Estimated by a model fitted to DFT

Crystal  Functional  Remark  Ideal work of separation [J m⁻²]
Pnnm PtGe2(110) on Fm-3m TiC(100)  ML-predicted r2SCAN+rVV10  -  1.4
rutile-structured MgF2(100)/Ca(001) interface  ML-predicted r2SCAN+rVV10  this method failed a lab check: a work of adhesion's change between two substrates  0.5
Fm-3m Fe3Al(100) on R-3m RbLuSe2(0001)  ML-predicted r2SCAN+rVV10  this method failed a lab check: work of separation  0.3
CuZn(110) on W-ended W2B(001) (CuAl2 structure)  ML-predicted r2SCAN+rVV10  this method has passed no lab check, and failed one on pairs that react  4
Ni3Sn4(20-1) (C2/m)/ScVO4(100) (I41/amd) junction  ML-predicted r2SCAN+rVV10  this method failed a lab check: work of separation  0.5
HfSiS(001) (P4/nmm)/OsSi(100) (P213) junction  ML-predicted r2SCAN+rVV10  this method failed a lab check: work of separation  1.6
Ta2GaC(0001) (P63/mmc)/WSe2(0001) (P63/mmc) junction  ML-predicted r2SCAN+rVV10  this method failed a lab check: work of separation  1.2
NbTe4(100) (P4/mcc)/GdVO4(100) (I41/amd) junction  ML-predicted r2SCAN+rVV10  this method failed a lab check: work of separation  0.4
Fm-3m Mg2Sn(111) on C2/m As2Te3(001)  ML-predicted r2SCAN+rVV10  -  0.6
Nb3S4(11-20) (P63/m)/ScGe(001) (Cmcm) junction  ML-predicted r2SCAN+rVV10  -  0.9
Fm-3m CaO(100) on I4/mmm Ba2PbO4(001)  ML-predicted r2SCAN+rVV10  -  0.7
MoSi2(101) (I4/mmm)/SrWO4(101) (I41/a) junction  ML-predicted r2SCAN+rVV10  this method failed a lab check: work of separation  0.6